Neural-network predictions for known or invented materials.

Formula  Symmetry  Case  Functional  Remark  Result
SrH2Cl4  #43  paired Cl-on-Sr and Sr-on-Cl antisites, charge: 0  ML-r²SCAN  -  swap energy ΔE_swap for two nearby atoms 3.43 eV
Sr2Zr7O16  #148  -  ML-r²SCAN  -  formation enthalpy -3.69 eV per atom
Pm-3m MgAu(110) on Ia-3d Y3Al5O12(110)  -  -  ML-r²SCAN+rVV10  this method failed a lab check  work of separation 1.83 J/m^2
amorphous Ta0.08Sb0.88Te0.04  -  -  ML-r²SCAN with HSE06's shift  a learned potential made the glass; this method failed a lab check  estimated optical gap E_opt from Tauc extrapolation 0.51 eV
CaO(100) (Fm-3m)/InGaP2(100) (P-4m2) [zincblende (110)] interface  -  -  ML-r²SCAN+rVV10 with HSE06 band edges  -  valence band discontinuity ΔE_v (positive if higher in the film) -1.82 eV
amorphous Al0.55Si0.3Ti0.15O1.72  -  -  ML-r²SCAN+rVV10  a learned potential made the glass  volumetric mass density 2.95 g/cm^3
Hf  #194  Al at infinite dilution  ML-r²SCAN  -  solution energy relative to the elemental solute -0.63 eV
Br in Au at 400 K  -  -  ML-r²SCAN  -  grain-boundary segregation free energy ΔG_seg -0.63 eV
Hf2GaGe2  #71  -  ML-r²SCAN  -  plasma frequency ω_p 4.58 eV
Cr(S2O5)(HSO3)  P21/c  -  ML-r²SCAN+U  -  electron effective mass 8.6 m0
Fm-3m LuS(100) on P-1 HfZrO4(101) [baddeleyite (-101)]  -  -  ML-r²SCAN+rVV10  this method failed a lab check  work of separation 1.56 J/m^2
CaMg2ZnF8  #65  evaluated at temperature T = 300 K  ML-r²SCAN  -  lattice thermal conductivity κ_pure of isotopically pure material 6.1 W/(m·K)